Q: What does ML-r2SCAN+rVV10 with HSE06 band edges give for monolayer ZrSe3 on Sc(10-10) (remark: this method failed a lab check)?
A: The electron barrier height is 0.09 eV.

Task: estimate the ML-r2SCAN+rVV10 with HSE06 band edges result for the In(101)/monolayer MoS2 junction (remark: this method failed a lab check).
Answer: electron barrier height 0.24 eV

Task: estimate the ML-r2SCAN+rVV10 with HSE06 band edges result for the Sb(0001)/monolayer WSSe (S side down) junction (remark: this method failed a lab check).
Answer: electron barrier height 0.26 eV

Q: What does ML-r2SCAN+rVV10 with HSE06 band edges give for monolayer BiOBr on Os(10-10) (remark: this method failed a lab check)?
A: The electron barrier height is -0.40 eV.

Task: estimate the ML-r2SCAN+rVV10 with HSE06 band edges result for monolayer PbI2 on Bi(01-12) (remark: this method failed a lab check).
Answer: electron barrier height -0.09 eV

Task: estimate the ML-r2SCAN+rVV10 with HSE06 band edges result for the Sc(0001)/monolayer α-In2Se3 (tetrahedral In down) junction (remark: this method failed a lab check).
Answer: electron barrier height 0.42 eV

Q: What does ML-r2SCAN+rVV10 with HSE06 band edges give for the Zn(10-10)/monolayer Sb2Te3 junction (remark: this method failed a lab check)?
A: The electron barrier height is -0.15 eV.

Task: estimate the ML-r2SCAN+rVV10 with HSE06 band edges result for monolayer BiOI on W(110) (remark: this method failed a lab check).
Answer: electron barrier height -0.61 eV